# Predictions of a model fitted to DFT for possibly hypothetical materials (not first-principles results)

Formula & Method & Remark & Separation work [J m-2] \\
\hline
Co(0001)/Mo$_2$N(100) (anti-anatase structure) stack & ML-r²SCAN+rVV10 & this method failed a lab check & 3.7 \\
Ir(001) on LiCl(001) (rock salt structure) & ML-r²SCAN+rVV10 & this method failed a lab check & 0.6 \\
Cu(111) on YF3(111) (β-YF3 structure) & ML-r²SCAN+rVV10 & this method failed a lab check & 0.5 \\
Os(0001) on CoSi2(111) (fluorite structure) & ML-r²SCAN+rVV10 & this method failed a lab check & 4.3 \\